Task: estimate the ML-r²SCAN result for the (001) surface of Rh4AlGe3 (P4/mmm).
Answer: electron work function 4.7 eV

Task: estimate the ML-r²SCAN result for the (111) surface of O8In2Te (P4/mmm).
Answer: electron work function 6.3 eV